Surrogate-model predictions.

Calculations on Li2CdGeO4 (I-42m) with ML-r2SCAN+U yield a mean electron mass of 0.37 electron masses.
With an ML model of a dielectric-dependent hybrid+SOC, we obtain for the interface of LaInO$_3$ with BaSnO$_3$ on a (001) KTaO$_3$ substrate (remark: this method failed a lab check) an electron barrier from the first layer into the second of -2.15 eV.
With ML-r²SCAN, we obtain for CuMgRb$_2$Se$_2$Te$_3$V (C2/c, no. 15) an energy of formation of -0.92 eV per atom.
Calculations on the interface of Ge with In$_x$Ga$_{1-x}$As (x = 0.125) on a (001) GaAs substrate with ML-HSE06+SOC (remark: this method failed a lab check) yield an electron barrier from the first layer into the second of -0.13 eV.
Calculations on Ni(001) on LaScO3(001) (orthorhombic perovskite structure) with ML-r2SCAN+rVV10 (remark: this method failed a lab check) yield a work of separation of 1.86 J/m².
With ML-HSE06+SOC, we obtain for In0.25Al0.5625Ga0.1875As/In0.6875Al0.0625Ga0.25P on GaAs(001) (remark: this method failed a lab check) a hole barrier from the first layer into the second of 0.24 eV.
Calculations on amorphous magnesium indium tellurium oxide (Mg$_{0.56}$In$_{0.31}$Te$_{0.13}$O$_{1.285}$) with ML-r2SCAN+rVV10 (remark: a learned potential made the glass) yield a Young's modulus of 107 GPa.
Calculations on Mo$_2$V$_{13}$ (P$\bar{1}$, no. 2) with ML-r2SCAN, quasi-harmonic to first order yield a mean linear thermal expansion at 300 K by r2SCAN of 7.6 10⁻⁶/K.
With ML-r2SCAN+rVV10, we obtain for bilayer NbIrTe4 (remark: this method failed a lab check) a work of separation of 0.364 J/m².
Calculations on MgBeF4 (P3121) with ML-HSE06 yield an electronic permittivity of 1.86.
Calculations on the (100) surface of U2Ta4Si2Ge (Cmmm) with ML-r²SCAN yield a work function of 3.87 eV.
With ML-r²SCAN, we obtain for YScPdTi (R3m) a shear modulus of 25.4 GPa.
With ML-r²SCAN, we obtain for AuSn$_3$Sr (I4mm, no. 107) a plasma frequency of 4.89 eV.
With ML-HSE06+SOC, we obtain for In0.1875Ga0.8125As0.3125Sb0.6875/AlSb on ZnSe0.125Te0.875(001) (remark: this method failed a lab check) an electron barrier from the first layer into the second of 0.63 eV.
Calculations on a N atom occupying a C lattice site in B$_{24}$CMg$_2$ (P$\bar{4}$n2, no. 118) with ML-r2SCAN with HSE06 band edges (remark: further charges may be stable) yield a transition level above valence band (+1/0) of 3.18 eV.
Calculations on a-SiAlON (23.9 at.% Si, 14.6 at.% Al, 44.9 at.% O and 16.6 at.% N) with ML-r²SCAN (remark: a learned potential made the glass) yield an estimated gap with tail states of 3.72 eV.
Calculations on an I atom occupying a Se lattice site in CdSe$_2$Zn (R3m, no. 160) with ML-r2SCAN+rVV10 with HSE06 band edges (remark: further charges may be stable) yield a transition level above valence band (0/-1) of 2.08 eV.
With ML-r²SCAN, we obtain for a neutral C vacancy in Mo7OsC8 (P-6m2) (C-rich) a defect formation energy of 1.75 eV.
Calculations on amorphous zirconium lanthanum tantalum scandium oxide (Zr$_{0.58}$La$_{0.22}$Ta$_{0.1}$Sc$_{0.1}$O$_{1.89}$) with ML-r²SCAN (remark: a learned potential made the glass) yield a static dielectric constant of 23.7.
Calculations on In$_4$Nb$_2$W$_5$ (P$\bar{1}$, no. 2) with ML-r²SCAN yield a plasma frequency of 3.03 eV.
With ML-r2SCAN+rVV10, we obtain for the (001) face of ReTe$_2$ (P$\bar{1}$, no. 2) an ionization potential of 4.69 eV.
Calculations on the (121) face of B$_3$Fe$_8$Sn$_2$ (Pmmn, no. 59) with ML-BEEF-vdW, on RPBE's structures yield an adsorption energy of O by BEEF-vdW of -0.73 eV.
Calculations on B$_2$Ba$_2$O$_6$Sr (C2/m, no. 12) with ML-r²SCAN yield an electronic permittivity of 3.11.
With ML-r²SCAN, we obtain for the (10$\bar{1}$1) face of CaGe$_2$Zn$_9$ (R$\bar{3}$m, no. 166) a work function of 4.04 eV.
Calculations on the (11$\bar{2}$) face of O$_{13}$Sn$_4$Ta$_3$Y (P1, no. 1) (from the bulk band edges) with ML-r²SCAN yield an ionization potential of 5.55 eV.
Calculations on orthorhombic Rb$_2$PtS$_2$(011) with a hexagonal Sr(10$\bar{1}$0) overlayer with ML-r2SCAN+rVV10 with HSE06 band edges (remark: this method failed a lab check) yield an electron barrier of 0.33 eV.
With an ML model of a dielectric-dependent hybrid+SOC, we obtain for the interface of PbTiO$_3$ with Ba$_{0.5}$Sr$_{0.5}$Zr$_{0.25}$Sn$_{0.75}$O$_3$ on a (001) SrZr$_{0.25}$Ti$_{0.75}$O$_3$ substrate (remark: this method failed a lab check) a hole barrier from the first layer into the second of 1.76 eV.
Calculations on the (11$\bar{2}$6) face of AgIr$_8$V$_{48}$Zn$_7$ (R$\bar{3}$m, no. 166) with ML-r²SCAN yield a work function of 4.11 eV.
With ML-DD-RSH-CAM with spin-orbit coupling, we obtain for Al$_2$HgNa$_4$S$_9$Sc$_2$ (C2/c, no. 15) an estimated band gap of 3.45 eV.
With ML-HSE06, we obtain for the (301) surface of CaIn2O4 (Pmna) (from the bulk band edges) an ionization potential of 6.79 eV.
Calculations on a-Ge-Te-Sn-Se (27 at.% Te, 15 at.% Sn and 15 at.% Se, balance Ge) with ML-r2SCAN+rVV10 (remark: a learned potential made the glass) yield a formation energy of -0.03 eV/atom.
With ML-r2SCAN+rVV10 with HSE06 band edges, we obtain for Ni(001) on C(110) (diamond structure) an electron barrier of 4.09 eV.